Surrogate-model predictions

We ran ML-r2SCAN+rVV10 on Fm3̄m NiSi₂ (111) covered by P6₂22 TaGe₂ (0001) and found that its ideal work of separation is 2.35 J/m^2.
We ran ML-r2SCAN+rVV10 on R3̄c Al₂O₃ (011̄2) covered by P3̄m1 Zr₅Te₆ (101̄1) (remark: this method failed a lab check: work of separation) and found that its ideal work of separation is 0.64 J/m^2.
We ran ML-r2SCAN+rVV10 on Pm-3m ScPt3(100) on Fm-3m Th(100) and found that its ideal work of separation is 4.4 J/m^2.
When Fd-3m SrPd2(100) on Fm-3m LiH(100) is calculated with ML-r2SCAN+rVV10 (remark: this method failed a lab check: work of separation), the ideal work of separation is 1.37 J/m^2.
We ran ML-r2SCAN+rVV10 on C222₁ Y₃TaO₇ (110) covered by R3̄m YOF (011̄2) and found that its ideal work of separation is 2.12 J/m^2.
When I4/mmm TiAl₃ (001) covered by Pm3̄m ScRh₃ (100) is calculated with ML-r2SCAN+rVV10, the ideal work of separation is 6.31 J/m^2.
We ran ML-r2SCAN+rVV10 on Im3̄m W (100) covered by Fm3̄m CoSi₂ (111) and found that its ideal work of separation is 5.06 J/m^2.
We ran ML-r2SCAN+rVV10 on Fm3̄m Cu (111) covered by Im3̄m Cr (100) and found that its ideal work of separation is 2.85 J/m^2.
We ran ML-r2SCAN+rVV10 on I4/mmm Rb₂HgO₂ (001) covered by Ccce AuSn₄ (110) (remark: this method failed a lab check: work of separation) and found that its ideal work of separation is 0.27 J/m^2.
When P6₃mc AlN (112̄0) covered by Fm3̄m Co (110) is calculated with ML-r2SCAN+rVV10 (remark: this method failed a lab check: work of separation), the ideal work of separation is 2.24 J/m^2.
When the ReB₂ (112̄0)–Na (110) interface is calculated with ML-r2SCAN+rVV10 (remark: this method has passed no lab check, and failed one on pairs that react), the ideal work of separation is 1.83 J/m^2.
When R3̄m AgScO₂ (011̄2) covered by C2/m Lu₂Si₂O₇ (010) is calculated with ML-r2SCAN+rVV10, the ideal work of separation is 1.54 J/m^2.
We ran ML-r2SCAN+rVV10 on P2₁/m PbTi₃O₇ (100) covered by F4̄3m CuCl (110) and found that its ideal work of separation is 0.56 J/m^2.
When Fm3̄m Cu (110) covered by Im3̄m Nb (100) is calculated with ML-r2SCAN+rVV10, the ideal work of separation is 3.8 J/m^2.
We ran ML-r2SCAN+rVV10 on P6̄m2 MoP (0001) covered by Pm3̄m NdB₆ (111) and found that its ideal work of separation is 3.61 J/m^2.
We ran ML-r2SCAN+rVV10 on Fm3̄m Cu (100) covered by Pm3̄m ErMg (110) and found that its ideal work of separation is 2.95 J/m^2.
When Fm-3m Pt(110) on Fd-3m Si(111) is calculated with ML-r2SCAN+rVV10 (remark: this method failed a lab check: work of separation), the ideal work of separation is 4.21 J/m^2.
We ran ML-r2SCAN+rVV10 on I4/mmm In(110) on P42/mnm ZnF2(101) (remark: this method failed a lab check: work of separation) and found that its ideal work of separation is 0.49 J/m^2.
We ran ML-r2SCAN+rVV10 on Pm-3m MgAu(111) on Pm-3m ErMg(111) and found that its ideal work of separation is 2.7 J/m^2.
We ran ML-r2SCAN+rVV10 on P6₃/mmc SrCuAs (101̄0) covered by Pa3̄ ZnSe₂ (100) and found that its ideal work of separation is 0.82 J/m^2.
We ran ML-r2SCAN+rVV10 on P63/mmc TlInS2(0001) on P63/mmc InGaO3(0001) and found that its ideal work of separation is 0.33 J/m^2.
We ran ML-r2SCAN+rVV10 on I4/mcm CuAl₂ (110) covered by R32 Ni₃S₂ (101̄1) and found that its ideal work of separation is 1.8 J/m^2.
We ran ML-r2SCAN+rVV10 on P6₃22 BaAl₂O₄ (0001) covered by Pm3̄m FeNi₃ (111) (remark: this method failed a lab check: work of separation) and found that its ideal work of separation is 1.66 J/m^2.
When P6/mmm HfB₂ (112̄0) covered by P4/nmm ZrSiSe (001) is calculated with ML-r2SCAN+rVV10, the ideal work of separation is 1.32 J/m^2.
We ran ML-r2SCAN+rVV10 on P3̄m1 SrMg₂N₂ (101̄1) covered by Pm3̄m SrTl (100) (remark: this method failed a lab check: work of separation) and found that its ideal work of separation is 0.93 J/m^2.
When Pmn2₁ Cu₂MgSiS₄ (010) covered by Pnma InSbS₃ (001) is calculated with ML-r2SCAN+rVV10, the ideal work of separation is 0.25 J/m^2.
When P6₃/mmc NbSe₂ (0001) covered by Pnma PdSi (011) is calculated with ML-r2SCAN+rVV10, the ideal work of separation is 1.04 J/m^2.
When Fm3̄m LaSb (100) covered by Fm3̄m Al (111) is calculated with ML-r2SCAN+rVV10, the ideal work of separation is 1.04 J/m^2.
We ran ML-r2SCAN+rVV10 on I4/mmm TiAl₃ (112) covered by I4₁/amd Mo₂N (100) and found that its ideal work of separation is 3.24 J/m^2.
We ran ML-r2SCAN+rVV10 on R3̄m TlErS₂ (0001) covered by P6̄m2 ZrTe (112̄0) (remark: this method failed a lab check: work of separation) and found that its ideal work of separation is 0.75 J/m^2.
We ran ML-r2SCAN+rVV10 on I4̄2d CdSnAs₂ (100) covered by Fm3̄m CaSe (100) and found that its ideal work of separation is 0.33 J/m^2.
When Fm3̄m MgSe (100) covered by F4̄3m AlP (100) is calculated with ML-r2SCAN+rVV10, the ideal work of separation is 1.15 J/m^2.